ML estimates for possibly hypothetical materials (not first-principles results)

[ML-r²SCAN+rVV10] tetragonal TiAl(110)/orthorhombic La2TiO5(100), lattice match 3: interface dipole = 1.8 eV
[ML-r²SCAN+rVV10] trigonal HfS2(0001)/γ-Ca2GeO4(010): interface dipole = 0.4 eV
[ML-r²SCAN+rVV10] Fm-3m CaO(100) on P-4m2 InGaAs2(001) [zincblende (100)]: interface dipole = -2.4 eV
[ML-r²SCAN+rVV10] hexagonal ZnO(0001)B/tetragonal BAsO4(100): interface dipole = -1.6 eV
[ML-r²SCAN+rVV10] P4/nmm Bi2OS2(001) on I-42d MgGeP2(001), fit 3: interface dipole = -0.6 eV
[ML-r²SCAN+rVV10] scheelite-type CaZnF4(101)/tetragonal Cu2S(101): interface dipole = -0.4 eV
[ML-r²SCAN+rVV10] tetragonal SmSF(001)/cubic Tl2PtCl6(111): interface dipole = 0.2 eV
[ML-r²SCAN+rVV10] α-Co2Si(001)/orthorhombic Bi2GeO5(110), lattice match 2: interface dipole = 1.3 eV
[ML-r²SCAN+rVV10] anti-K2NiF4-type Ca4Bi2O(001)/cubic GaAs(100): interface dipole = -0.9 eV
[ML-r²SCAN+rVV10] Pnma MoO3(100) on Fd-3m C(111): interface dipole = 1.5 eV
[ML-r²SCAN+rVV10] orthorhombic InBr(010)/cubic BAs(110): interface dipole = -1.0 eV
[ML-r²SCAN+rVV10] anti-K2NiF4-type Ca4P2O(001)/chalcopyrite MgGeAs2(101): interface dipole = -1.1 eV
[ML-r²SCAN+rVV10] hexagonal Re(0001)/cubic Xe(111): interface dipole = 1.0 eV
[ML-r²SCAN+rVV10] tetragonal SnO2(110)/palmierite-type Ba3P2O8(0001): interface dipole = 1.4 eV
[ML-r²SCAN+rVV10] cubic TiIr3(110)/cubic BAs(100): interface dipole = -0.3 eV
[ML-r²SCAN+rVV10] Im-3m K(110) on Fm-3m MnS(100): interface dipole = -0.7 eV